SrCeO3 in Pm-3m, (110)-oriented surface by ML-DFT-r2SCAN -> ionization potential 5.33 eV
Be8TeSe3O4 in Pm, (001)-oriented surface by ML-DFT-r2SCAN -> ionization potential 5.93 eV
MgTe in Pm-3n, (111)-oriented surface by ML-r2SCAN+rVV10 -> ionization potential 5.85 eV
Ge2Ti3O8 in C2/m, (100)-oriented surface by ML-r2SCAN+U -> ionization potential 5.98 eV
Ba2YO3F in P4/nmm, (001)-oriented surface by ML-r2SCAN+rVV10 -> ionization potential 4.00 eV
Na4PbO4 in P-1, (101)-oriented surface by ML-DFT-r2SCAN -> ionization potential 4.72 eV
LiHg2AlSe4 in I-42m, (001) surface by ML-r2SCAN+rVV10 -> ionization potential 5.90 eV
Cu3ZrO4 in P-1, (10-1)-oriented surface by ML-DFT-r2SCAN -> ionization potential 4.91 eV
La2Hg2Ti3O10 in Cmce, (001)-oriented surface by ML-DFT-r2SCAN -> ionization potential 6.05 eV
RbTiReN4 in R-3m, (0001)-oriented surface by ML-r2SCAN+rVV10 -> ionization potential 3.59 eV
Hg2BeS3 in Cmc21, (100)-oriented surface by ML-r2SCAN+rVV10 -> ionization potential 6.12 eV
AlCr3RhO12 in Ibam, (001) surface by ML-DFT-r2SCAN -> ionization potential 7.47 eV
MoOBr4 in P42/nmc, (102) surface by ML-DFT-r2SCAN -> ionization potential 7.00 eV
Cs2La2YSbSe7 in P-1, (001) surface by ML-DFT-r2SCAN -> ionization potential 3.02 eV
(SOF3)(BiF4) in R3m, (11-20) surface by ML-r2SCAN+rVV10 -> ionization potential 8.96 eV
Na3CeAc2S6 in C2/m, (110)-oriented surface by ML-r2SCAN+rVV10 -> ionization potential 3.05 eV
Rb2MgTe2 in Ibam, (010)-oriented surface by ML-r2SCAN+rVV10 -> ionization potential 3.97 eV
ZnTiO3 in Pnma, (120)-oriented surface by ML-DFT-r2SCAN -> ionization potential 7.09 eV
NaSeH in P21/m, (001)-oriented surface by ML-r2SCAN+rVV10 -> ionization potential 5.05 eV
K2Ge3 in Cmc21, (510) surface by ML-r2SCAN+rVV10 -> ionization potential 2.62 eV
SnSeS2 in P-421m, (102)-oriented surface by ML-r2SCAN+rVV10 -> ionization potential 5.75 eV
MgAl2Se4 in Pc, (010)-oriented surface by ML-r2SCAN+rVV10 -> ionization potential 6.19 eV
MgSc2Te4 in Amm2, (010)-oriented surface by ML-r2SCAN+rVV10 -> ionization potential 5.48 eV
ordered MgTe0.25Se0.5S0.25 in R3m, (11-20)-oriented surface by ML-DFT-r2SCAN -> ionization potential 5.60 eV